formula & functional & remark & formation energy [eV/atom] \\
\hline
amorphous Ge31Te56Ga13 & ML-r²SCAN+D3 & a learned potential made the glass & -0.06 \\
amorphous silicon yttrium lanthanum oxynitride (Si0.47Y0.26La0.27O1.076N0.439) & ML-DFT-r2SCAN & a learned potential made the glass & -2.82 \\
amorphous S0.45Ga0.23Ge0.22Se0.1 & ML-r²SCAN+D3 & a learned potential made the glass & -0.45 \\
amorphous Al0.39Sr0.37Ta0.18Si0.06O1.53 & ML-DFT-r2SCAN & a learned potential made the glass & -3.19 \\
amorphous S0.45Ge0.31Se0.11Si0.07Sb0.06 & ML-r²SCAN+D3 & a learned potential made the glass & -0.26 \\
amorphous silicon strontium oxynitride (Si0.75Sr0.25O1.23N0.347) & ML-DFT-r2SCAN & a learned potential made the glass & -2.57 \\
amorphous S0.81Ge0.1As0.05Si0.04 & ML-r²SCAN+D3 & a learned potential made the glass & -0.13 \\
amorphous Si0.86Ti0.09Y0.05Ox & ML-DFT-r2SCAN & a learned potential made the glass & -2.98 \\
amorphous S0.79Sb0.15P0.06 & ML-r²SCAN+D3 & a learned potential made the glass & -0.07 \\
amorphous Se0.42Te0.27As0.25Ga0.06 & ML-r²SCAN+D3 & a learned potential made the glass & -0.04 \\
amorphous Ge29Si5Se66 & ML-r²SCAN+D3 & a learned potential made the glass & -0.20 \\
amorphous silicon scandium magnesium oxynitride (Si0.48Sc0.37Mg0.15O1.274N0.261) & ML-DFT-r2SCAN & a learned potential made the glass & -2.86 \\
amorphous Se0.35Si0.29S0.21Te0.15 & ML-r²SCAN+D3 & a learned potential made the glass & -0.37 \\
amorphous Al62Ge38 oxide & ML-DFT-r2SCAN & a learned potential made the glass & -2.70 \\
amorphous aluminum silicon oxynitride (Al0.51Si0.49O1.313N0.288) & ML-DFT-r2SCAN & a learned potential made the glass & -2.62 \\
amorphous silicon yttrium tantalum oxynitride (Si0.58Y0.32Ta0.1O1.698N0.128) & ML-DFT-r2SCAN & a learned potential made the glass & -3.05 \\
amorphous S0.88Sb0.06Ge0.06 & ML-r²SCAN+D3 & a learned potential made the glass & -0.02 \\
amorphous Si84Al16 oxynitride with 22% N & ML-DFT-r2SCAN & a learned potential made the glass & -2.44 \\
amorphous Si0.62Al0.27Ta0.11O1.92 & ML-DFT-r2SCAN & a learned potential made the glass & -2.95 \\
amorphous Si86Ta11Sc3 oxide & ML-DFT-r2SCAN & a learned potential made the glass & -2.94 \\
amorphous Ga0.75Ti0.15La0.1O1.57 & ML-DFT-r2SCAN & a learned potential made the glass & -2.54 \\
amorphous silicon aluminum tantalum oxynitride (Si0.47Al0.35Ta0.18O1.346N0.38) & ML-DFT-r2SCAN & a learned potential made the glass & -2.50 \\
amorphous S0.5Ge0.28As0.22 & ML-r²SCAN+D3 & a learned potential made the glass & -0.15 \\
amorphous Ga54Ti33Ta13 oxide & ML-DFT-r2SCAN & a learned potential made the glass & -2.60 \\